Predictions of a model fitted to DFT for known or invented materials

Formula & Space group & System & Theory & Remark & Result \\
\hline
ZnCs2F4 & Pnma, no. 62 & - & ML-r2SCAN+rVV10 & without LO-TO splitting & highest phonon wavenumber at q = 0 (without LO–TO splitting) 517 1/cm \\
AgAlTe2(101)/GaP(110) & - & - & ML-r2SCAN+rVV10 with HSE06 band edges & - & VBO (film relative to the substrate) 0.16 eV \\
Ca4Se3Te & R-3m, no. 166 & - & ML-r2SCAN+rVV10 & without LO-TO splitting & highest phonon wavenumber at q = 0 (without LO–TO splitting) 259 1/cm \\
amorphous SiO2–HfO2 dielectric stack whose Ga–Cs–O interlayer contains 3.6×10¹⁴ cations per square centimetre (50% Ga and 50% Cs) & - & - & ML-r²SCAN & a learned potential made the glass; this method failed a lab check; the HfO2 is largely crystalline & ΔVth -1.071 V \\
amorphous Si62Al22Ca16 oxynitride with 23% N & - & - & ML-r2SCAN+rVV10 & a learned potential made the glass & dens. 2.73 g cm⁻³ \\
InPdIrHf & F-43m, no. 216 & (111) face & an ML model of the study of adsorption in HSE06 (starting from r2SCAN's structures) & - & hydrogen adsorption energy calculated with the HSE06 hybrid functional -0.60 eV \\
In3Tl2RbTe2Se4 & I4/mcm, no. 140 & - & ML-HSE & - & predicted band gap Eg 1.64 eV \\
Bi2Te3O12 & C2/c & - & ML-r²SCAN & - & effective mass (holes) 3.4 m_0 \\
a-Y0.5Zr0.5O1.5P0.17/4H-SiC & - & - & ML-r2SCAN with hybrid band edges & a learned potential made the glass; this method failed a lab check & conduction band discontinuity (insulator minus the semiconductor) 0.33 eV \\
crystalline NbW on amorphous HfO2 & - & - & ML-r²SCAN & a learned potential made the glass; this method failed a lab check & EWF 3.86 eV \\
La2ZnO4 & I-4, no. 82 & (100) face & ML-r²SCAN & - & ionization energy 4.85 eV \\
PbCaGeO4 & P2_12_12_1, no. 19 & (100) face & ML-r²SCAN & - & ionization energy 5.85 eV \\
Ta12Y3Rb4Fr8O3 & C2/m, no. 12 & - & ML-r2SCAN+rVV10 & - & shear elastic modulus 8.4 GPa \\
Sb & Cmce, no. 64 & isolated Cr solute atom & ML-r2SCAN+rVV10 & - & solution energy relative to the elemental solute 1.01 eV \\
amorphous Co80B14Hf6 & - & - & ML-r²SCAN & a learned potential made the glass & ΔE_form 0.01 eV/atom \\
C10H6N2O4S & P-1 & - & ML-HSE & - & predicted band gap Eg 2.65 eV \\
PdY4Se2S & P2/m, no. 10 & (10-1) face & ML-RPBE & - & DFT (RPBE) adsorption energy for H* -0.33 eV \\
YGaB amorphous alloy (atomic ratio Y:Ga:B = 63:21:16) & - & - & ML-r²SCAN & a learned potential made the glass & dens. 4.74 g cm⁻³ \\
Mg14VCoMo2O21 & P-1 & - & ML-r2SCAN+U+rVV10 & - & shear elastic modulus 107 GPa \\
LuLaSe3 & P2_1/m, no. 11 & - & ML-r2SCAN+rVV10 & - & effective mass (holes) 0.61 m_0 \\
Ac2OF & R-3m, no. 166 & (10-14) face & ML-r²SCAN & - & surface energy 0.54 J/m² \\
Fm-3m Au(100) on C2/c BiVO4(010) & - & - & ML-r2SCAN+rVV10 with HSE06 band edges & this method failed a lab check & Schottky barrier height for electrons 0.46 eV \\
W3Sc2Ba6O18 & R-3m, no. 166 & (0001) face & ML-r²SCAN & - & O adsorption energy (r2SCAN) 3.27 eV \\
BeGa2Te4 & I-4 & - & ML-r²SCAN & - & bulk modulus 37.2 GPa \\